Neural-network predictions for known or invented materials (not simulated directly).

Within ML-r2SCAN, P2O5 [C2/c] is found to have an orientation-averaged linear expansion coefficient α(300 K) of 5.6 10⁻⁶/K.

CaWO4 [I41/a] was studied in ML-r2SCAN, where its orientation-averaged linear expansion coefficient α(300 K) equals 12.6 10⁻⁶/K.